Estimates, from a fitted model

compound | ML-estimated modulus of rigidity [gigapascals]
KGe3P3 is 16.5
SrB2 is 77
Ta4AsC3 is 153